ML estimates (not simulated directly)

At the ML-DD-RSH-CAM level, Cu on W's site in Ag2W2O7 in P-1 (remark: further charges may be stable) shows a (+/0) level relative to the valence band maximum of 0.51 eV.

At the ML-r2SCAN with HSE06 band edges level, Ti5Ge3/O-terminated diamond (110) (remark: this method failed a lab check) shows an electron injection barrier of 3.22 eV.